According to ML-r2SCAN, Er<sub>3</sub>Mn<sub>2</sub>Cu<sub>7</sub> (space group R-3m) has a Young modulus of 114 GPa. At the ML-r²SCAN+rVV10 level, C<sub>12</sub>H<sub>2</sub>BaCl<sub>2</sub>B<sub>4</sub> (space group P2/c) shows a Young modulus of 107 GPa. According to ML-r2SCAN, Mn<sub>3</sub>Nb<sub>2</sub>Sn<sub>2</sub>Te (space group P-62m) has a Young modulus of 108 GPa. According to ML-r2SCAN, SrHf<sub>3</sub>PPd<sub>7</sub> (space group P4<sub>2</sub>/m) has a Young modulus of 106 GPa.